## SiGe (Ge content 21.875%)/In0.125Al0.25Ga0.625P heterostructure, (110) orientation, at the in-plane lattice constant of Si
ML-HSE06 with spin–orbit coupling results
remark: this method failed a lab check
conduction band lineup (second layer measured from the first layer): 0.3 eV

## K5Rb19Te12 (P-62m, no. 189)
ML-DFT-PBEsol results
enthalpy of formation: -1.0 eV per atom

## Fdd2 Au2O3(010) on F-43m GaAs(111)A, fit 3
ML-r2SCAN+rVV10 with HSE06 band edges results
valence band lineup (film measured from the substrate): -1.0 eV

## Ba2Sr3LaTe6 (C2/m)
ML-r2SCAN+rVV10 results
K_0: 38 GPa

## (0001)-oriented BaBe5 surface (P6/mmm, no. 191)
ML-DFT-r2SCAN results
E_vac − E_F: 2.1 eV

## C18H18Cl2F4N2Pd (P-1, no. 2)
ML-DFT-HSE06 results
ε_∞: 2.8

## monolayer HfS2 on Ag(111)
ML-r2SCAN+rVV10 results
ideal work of separation (unrelaxed): 0.7 J m⁻²

## Be2GaPN4 (Pnma)
ML-r2SCAN, without spin-orbit coupling, averaged at 300 K, over all directions results
average hole effective mass: 1.4 mₑ